Neural-network predictions for materials that may not exist:

ML-r²SCAN run on a-Zr20.9Hf10.3Na4.3O64.5 (remark: a learned potential made the glass) finished: static dielectric constant = 21
ML-r2SCAN+rVV10 run on BMoSc2 in Pnma, (011) surface finished: surface energy = 1.9 J/m2
ML-r2SCAN+U run on PbAsO3 in No. 11 (remark: without LO-TO splitting) finished: highest zone-center phonon frequency = 801 cm-1
ML-r²SCAN run on Gd2Zn2O5 in No. 166, v_O[0], O-rich finished: formation energy = 4.5 eV
ML-r²SCAN run on Al3Sn2SbAu9 in No. 8 finished: formation energy = -0.2 eV/atom
ML-r2SCAN, quasi-harmonic to first order run on InGa(PO4)2 in C2/m finished: mean linear thermal expansion at 300 K by r2SCAN = 7 10⁻⁶/K
ML-r²SCAN run on KInCr4S8 in F-43m, at 300 K finished: isotopically pure lattice thermal conductivity = 6 W/(m K)
ML-r²SCAN run on Ra2MnSi2O7 (001) in No. 113 finished: surface energy = 0.9 J/m2
ML-r²SCAN run on GaTl (101) in No. 123 finished: work function = 3.8 eV
ML-HSE06+SOC run on GaAs1−xSbx (x = 0.5)/InP interface, coherently strained to (001)-oriented GaSb (remark: this method failed a lab check) finished: electron barrier from the first layer into the second = 0.0 eV
ML-r2SCAN+rVV10 run on amorphous Ti45Al38La17 oxide (remark: a learned potential made the glass) finished: Young's modulus = 120 GPa
ML-r²SCAN run on CsSc2OTe2 in No. 123, v_O[0], O-rich finished: formation energy = 6.5 eV
ML-r²SCAN run on Pt2ScIr4Ga3 in No. 88 finished: plasma frequency = 3.0 eV
ML-HSE06 with spin-orbit coupling run on LiBiSe2 in No. 92 finished: predicted band gap = 0.9 eV
ML-r²SCAN run on CaSc5U2Ir6 (013) in No. 38 finished: surface energy = 1.4 J/m2
ML-r²SCAN run on Mg8Rh4B in No. 227 finished: mean linear thermal expansion at 300 K = 11 ppm/K
ML-HSE run on CsTi2Pa3O12 in No. 59 finished: predicted band gap = 4.4 eV
an ML model of a dielectric-dependent hybrid+SOC run on LaGaxSc1−xO3 (x = 0.75)/NaxAg1−xSbO3 (x = 0.5) interface, coherently strained to (001)-oriented YAl0.5Sc0.5O3 (remark: this method failed a lab check) finished: electron barrier from the first layer into the second = -4.0 eV
ML-r2SCAN+rVV10 with HSE06 band edges run on Ba2ZnBi2(010) (Ibam)/AlAs(110) (F-43m) stack finished: valence offset (film less substrate) = 1.5 eV
ML-r2SCAN with HSE06's shift run on a-Ca–La–O–N (30.4 at.% Ca, 17.1 at.% La, 45.7 at.% O and 6.8 at.% N) (remark: a learned potential made the glass; this method failed a lab check) finished: predicted Tauc gap = 3.1 eV
ML-r²SCAN run on K2BaAu4 (010) in No. 51 finished: work function = 2.2 eV
ML-r²SCAN run on HfN/InAlP2(001) stack finished: interface energy = 1.0 J/m²
ML-HSE run on nickel metaphosphate (10-11) in No. 162, from the bulk band edges finished: ionization energy = 9.7 eV
ML-r²SCAN run on BaMg(SO4)2 in No. 148 finished: mean electron effective mass = 0.5 m_e
ML-r²SCAN run on In4S5 (321) in No. 87 finished: work function = 4.5 eV
ML-r2SCAN with HSE06 band edges run on RuZn3/3C-SiC(100) stack (remark: this method failed a lab check) finished: electron barrier = 0.5 eV
ML-r²SCAN run on Er2Pt on AlN(000-1) finished: interface energy = 1.3 J/m²
ML-r²SCAN run on Rh2MnIn (110) in No. 225 finished: work function = 4.5 eV
ML-r2SCAN with HSE06 band edges run on ZrIr3/AlGaSb2(001) stack (remark: this method failed a lab check) finished: electron barrier = 0.5 eV
ML-r2SCAN with HSE06's shift run on a-Hf17Y11Zr5.7La1.8O64.5 (remark: a learned potential made the glass; this method failed a lab check) finished: predicted Tauc gap = 5.4 eV
ML-r2SCAN+rVV10 run on Cs2Sn6Bi3PtW23 in No. 10 finished: bulk modulus = 74 GPa
ML-r²SCAN run on Zr4RhAg in No. 65 finished: predicted band gap = 0.0 eV